Machine-learning estimates, not calculations

Formula, Space group, Case, Functional, Remark, Result
monoclinic ZrO2, P21/c, Ca on Zr's site next to Re on Zr's site, ML-HSE06 hybrid DFT, shallow levels aren't counted, (-/2-) charge transition level above the VBM 4.1 eV
rutile SnO2, -, (Hf(Sn) + Sn(i)) complex, ML-HSE06 hybrid DFT, shallow levels aren't counted, (4+/2+) charge transition level above the VBM 2.06 eV
rhombohedral LaAlO3, R-3c, Hf on Al's site next to Zn on La's site, ML-estimated HSE06 hybrid DFT, shallow levels aren't counted, (0/2-) charge transition level above the VBM 4.9 eV
α-quartz SiO2, P3221, Be on Si's site next to Sn on Si's site, surrogate HSE06 hybrid DFT, shallow levels aren't counted, (0/-) charge transition level above the VBM 2.45 eV
wurtzite ZnO, P63mc, (S(O) + Fe(i)) complex, ML-HSE06 hybrid DFT, shallow levels aren't counted, (2+/+) charge transition level above the VBM 1.36 eV
bixbyite In2O3, Ia-3, (As(In) + Y(In)) complex, ML-HSE06 hybrid DFT, shallow levels aren't counted, (2+/0) charge transition level above the VBM 2.29 eV
rock salt MgO, -, (Cl(O) + N(i)) complex, ML-estimated HSE06 hybrid DFT, shallow levels aren't counted, (+/0) charge transition level above the VBM 2.44 eV
monoclinic HfO2, P21/c, (Li(Hf) + Cu(i)) complex, ML-estimated HSE06 hybrid DFT, shallow levels aren't counted, (2+/+) charge transition level above the VBM 0.74 eV